Formula; Symmetry; Theory; Electron mass m* in the basal (ab) plane [m0]
Cs3ZnMoO3F5; No. 146; ML-r²SCAN; 11
NaBO2; No. 122; ML-r²SCAN; 0.5